# Neural-network predictions for known or invented materials

[ML-DFT-r2SCAN] orthorhombic Cr3Ir2 (Pnma), V_Ir⁰ center, Ir-rich: formation energy E_f = 2.8 eV
[ML-TASK] trigonal Lu2TlZn2GaTe7 (P31m): estimated Eg = 1.2 eV
[ML-DFT-r2SCAN] rhombohedral Zn3In2Se2 (R-3m), V_Zn⁰ center, Zn-rich: formation energy E_f = 0.1 eV
[ML-r2SCAN+rVV10] non-crystalline zinc indium silicon oxide (Zn0.52In0.26Si0.22O1.35) (remark: a learned potential made the glass): density = 5.2 g/cm^3
[ML-DFT-r2SCAN] orthorhombic Mg2HgSnS4 (Pmn21), (010) surface plane, from the bulk band edges: valence band maximum below the vacuum level = 5.8 eV
[an ML model of a learned potential] non-crystalline Se-Sb-S-Si (31 at.% Sb, 14 at.% S and 12 at.% Si, balance Se): density = 4.3 g/cm^3
[ML-DD-RSH-CAM] cubic Cu3NbTe4 (P-43m), H_i center (remark: further charges may be stable): E(1+/0) - E_VBM = 0.5 eV
[ML-r2SCAN with HSE06 band edges] Zr2Ga on SiGe(001) (remark: this method failed a lab check): n-type Schottky barrier height = 0.5 eV
[an ML model of a dielectric-dependent hybrid+SOC] junction between KTa0.75Nb0.25O3 and PbTi0.75Ge0.25O3 on a (001) SrTiO3 substrate (remark: this method failed a lab check): valence-band edge of KTa0.75Nb0.25O3 above that of PbTi0.75Ge0.25O3 = -1.3 eV
[ML-DFT-PBEsol] Ag13Zn3 (Amm2), (031) surface: electron work function = 4.5 eV
[ML-DFT-r2SCAN] tetragonal Th6Zn9Sb3Se14S4 (P-4m2), (100) surface plane: electron work function = 4.0 eV
[ML-r2SCAN+rVV10] K(110) bonded to WB(112) (α-MoB type) (remark: this method failed a lab check): W_sep = 1.2 J m-2